Estimates, from a fitted model

ML-estimated elastic constant C11 [GPa]:
Ag0.9C0.1 133
Sn0.1Pb0.9 50.1
Y3Co3TeAs3O18 218
LiClO3 52
CsEuTaTe4 37.8
ordered Cs0.5K0.5Cl 37.9
Re0.51Mn0.49 391
F2 6.3